Estimated by a model fitted to DFT

Crystal, Functional, Remark, Result
hexagonal ScTe (10-13) on a face-centered cubic Pd (110) substrate, ML-estimated r²SCAN+rVV10, -, ideal work of separation (W_sep) 3.9 J/m2
hexagonal Re (0001) on a hexagonal YSi2 (10-10) substrate, ML-estimated r²SCAN+rVV10, -, ideal work of separation (W_sep) 3.7 J/m2
CrB-type NiB (010) on a marcasite-type OsSb2 (010) substrate, ML-estimated r²SCAN+rVV10, this method failed a lab check: work of separation, ideal work of separation (W_sep) 1.5 J/m2
cubic PrB6 (111) on a rhombohedral CaPtF6 (01-12) substrate, ML-estimated r²SCAN+rVV10, this method failed a lab check: work of separation, ideal work of separation (W_sep) 1.6 J/m2
rhombohedral Bi2GeTe4 (0001) on a cubic GaP (110) substrate, ML-estimated r²SCAN+rVV10, -, ideal work of separation (W_sep) 0.3 J/m2
SiC (100) (F-43m) on an orthorhombic CaBr2 (100) substrate, ML-estimated r²SCAN+rVV10, -, ideal work of separation (W_sep) 1.5 J/m2
hexagonal Co (0001) on an α-Ga (100) substrate, ML-estimated r²SCAN+rVV10, -, ideal work of separation (W_sep) 3.2 J/m2
hexagonal Tm (0001) on a trigonal MgI2 (0001) substrate, ML-estimated r²SCAN+rVV10, this method failed a lab check: work of separation, ideal work of separation (W_sep) 0.6 J/m2
trigonal Ta2C (01-11) on a cubic ZrRh3 (110) substrate, ML-estimated r²SCAN+rVV10, -, ideal work of separation (W_sep) 4.9 J/m2
hexagonal La10Si8O3 (10-10) on a hexagonal WS2 (0001) substrate, ML-estimated r²SCAN+rVV10, this method failed a lab check: work of separation, ideal work of separation (W_sep) 0.9 J/m2
TiO2 (100) (P42/mnm) on a trigonal CaMg2Sb2 (10-11) substrate, ML-estimated r²SCAN+rVV10, -, ideal work of separation (W_sep) 0.7 J/m2
Pm-3m MgAg(111) on P6422 TaSi2(0001), ML-estimated r²SCAN+rVV10, -, ideal work of separation (W_sep) 2.5 J/m2
Pb (111) on a scheelite-structured LiYF4 (112) substrate, ML-estimated r²SCAN+rVV10, this method failed a lab check: a work of adhesion's change between two substrates, separation work 0.3 J/m2
orthorhombic HfTe5 (010) on a CdI2-type PdTe2 (0001) substrate, ML-estimated r²SCAN+rVV10, -, ideal work of separation (W_sep) 0.3 J/m2
P4/nmm CuMnAs(100) on P4mm PbTiO3(100), ML-estimated r²SCAN+rVV10, this method failed a lab check: work of separation, ideal work of separation (W_sep) 1.3 J/m2
cubic LaRh2 (111) on a hexagonal Cd (0001) substrate, ML-estimated r²SCAN+rVV10, -, ideal work of separation (W_sep) 2.2 J/m2
MgCu2-type HfMo2 (100) on a NaCl-type TbAs (100) substrate, ML-estimated r²SCAN+rVV10, -, ideal work of separation (W_sep) 2.6 J/m2
tetragonal Mo2B (101) on a tetragonal Sn (101) substrate, ML-estimated r²SCAN+rVV10, -, ideal work of separation (W_sep) 3 J/m2
hexagonal Nb5N6 (0001) on a cubic ScAuSn (110) substrate, ML-estimated r²SCAN+rVV10, this method failed a lab check: work of separation, ideal work of separation (W_sep) 2.1 J/m2
NaCl-type InTe (110) on an orthorhombic PtSi (100) substrate, ML-estimated r²SCAN+rVV10, -, ideal work of separation (W_sep) 1.4 J/m2
cubic ScB12 (110) on a cubic Si (110) substrate, ML-estimated r²SCAN+rVV10, this method failed a lab check: work of separation, ideal work of separation (W_sep) 3.4 J/m2
orthorhombic Ca3VN3 (010) on a rhombohedral Fe2O3 (0001) substrate, ML-estimated r²SCAN+rVV10, -, ideal work of separation (W_sep) 2.8 J/m2
cubic TiIr3 (110) on an orthorhombic La2TiO5 (001) substrate, ML-estimated r²SCAN+rVV10, this method failed a lab check: work of separation, ideal work of separation (W_sep) 2.3 J/m2
B35 CoSn (0001) on an orthorhombic Cu3Ge (100) substrate, ML-estimated r²SCAN+rVV10, -, ideal work of separation (W_sep) 3.5 J/m2
orthorhombic Cs2P3 (111) on an orthorhombic KCuO2 (010) substrate, ML-estimated r²SCAN+rVV10, -, ideal work of separation (W_sep) 0.5 J/m2
hexagonal Nb2GaC (0001) on a tetragonal Ti2N (110) substrate, ML-estimated r²SCAN+rVV10, -, ideal work of separation (W_sep) 4.2 J/m2
orthorhombic Zr3AlN (001) on a hexagonal Hf5Al3N (10-11) substrate, ML-estimated r²SCAN+rVV10, -, ideal work of separation (W_sep) 3.1 J/m2
Rh (001) on a B-terminated aluminium diboride-structured TaB2 (0001) substrate, ML-estimated r²SCAN+rVV10, "this method has passed no lab check, and failed one on pairs that react", separation work 4.9 J/m2
Ta (110) on a MnP-structured NiGe (111) substrate, ML-estimated r²SCAN+rVV10, "this method has passed no lab check, and failed one on pairs that react", separation work 4 J/m2
tetragonal MoO2 (101) on an anti-ThCr2Si2-type Gd2BiO2 (101) substrate, ML-estimated r²SCAN+rVV10, -, ideal work of separation (W_sep) 2 J/m2
Fe2P-type Pd2Si (10-10) on a monoclinic MoTe2 (001) substrate, ML-estimated r²SCAN+rVV10, -, ideal work of separation (W_sep) 1.4 J/m2
Pnma PtSi(101) on I4/mmm Ba2ZnN2(110), ML-estimated r²SCAN+rVV10, this method failed a lab check: work of separation, ideal work of separation (W_sep) 1.7 J/m2